Note: every value here is a machine-learned estimate of the named method's result; none was calculated or measured. Some random noise has been added.

If ML-HSE06 is used for Nb on the Ga site neighboring interstitial F in CuAu-I ordered In₀.₅Ga₀.₅As (alloy with ordered site occupancy), the resulting E_bind for neutral pair from neutral constituents (energy released on pairing) is 1.7 eV.
With ML-HSE06, the binding energy (positive if they attract) (between neutral defects) for V_{N}–P_{N} in AlN is 0.7 eV.
The ML-HSE06 value of the binding energy of the complex for neutral defects (positive = bound) for the complex formed by Ba substituting for B and a Ta interstitial defect in h-BN (P6_3/mmc) is 6.2 eV.
Within the ML-HSE06 approximation, the association energy for neutral pair from neutral constituents (energy cost of separating the pair) for a pair made of a magnesium-on-aluminum substitution and a zirconium-on-aluminum substitution (MgAl–ZrAl) in AlN takes the value 4.9 eV.
For Br replacing O neighboring vanadium replacing Ga in monoclinic gallium oxide, the pair binding energy (neutral defects, positive = bound) at the ML-HSE06 level of theory is -1.13 eV.
Here the E$_b$ (neutral pair from neutral constituents, energy cost of separating the pair) for a nearest-neighbor C$_{N}$–Ti$_{i}$ pair in c-boron nitride is given by ML-HSE06 as 4.96 eV.
Property: E_bind for neutral defects (> 0 is attractive); system: an Ag atom occupying a N lattice site next to a Si-site vacancy in sinoite (disilicon dinitride oxide); ML-HSE06 value: 7.0 eV.
The entry for Zn replacing Hf neighboring Ag replacing Hf in hafnon (HfSiO4) records the ML-HSE06 association energy for neutral pair from neutral constituents (energy released on pairing) as about 0.1 eV.
Next is 1L-MoSe2 with the V_Se defect sitting right next to one tin atom in place of a host Mo atom, where ML-HSE06 puts the neutral complex binding energy at 2.41 eV.
The ML-HSE06 functional places the binding energy (positive if they attract) (between neutral defects) for a silicon-on-gallium substitution next to a nitrogen-on-antimony substitution (SiGa–NSb) in GaSb at 0.5 eV.
ML-HSE06 | interstitial chromium next to interstitial tantalum in zinc blende GaAs | binding energy (positive if they attract) (between neutral defects) | 2.14 eV
At the ML-HSE06 level, the E_bind (neutral defects, > 0 is attractive) for the Li–N complex (Li_{i}–N_{O}) in θ-alumina (C2/m) is about 4.17 eV.
The predicted binding energy (positive if they attract) (between neutral defects) for rhenium on the tin site complexed with an interstitial palladium atom in rutile stannic oxide (P4₂/mnm), using ML-HSE06, is 1.93 eV.
For the E_bind for neutral defects (positive means attraction) for Be on Al's site next to C on As's site in zinc-blende AlAs (F-43m), the ML-HSE06 value is 0.0 eV.
We consider a single niobium adatom directly beside the chlorine adatom in 1L-MoTe2 (remark: all defects neutral), for which the ML-HSE06 binding energy is 0.80 eV.
Based on ML-HSE06, the E<sub>bind</sub> (neutral pair from neutral constituents, > 0 is attractive) for the vacancy-carbon pair (VS–CZn) in zincblende ZnS is estimated at 2.0 eV.
